Values estimated by a neural network for real and hypothetical materials (not calculations).

With ML-HSE06 hybrid DFT, we obtain for the point defect Mo(Zn) in Ba₂CdZnS₄ (space group I4̄2m) (remark: further charges may be stable) a donor level (0/1+) below Ec of 1.00 eV. With ML-r²SCAN with HSE06 band edges, we obtain for the point defect S(Sb) in Hf₂Pd₂AlSb (space group I4̄2d) (remark: further charges may be stable) a donor level (0/1+) below Ec of 0.01 eV.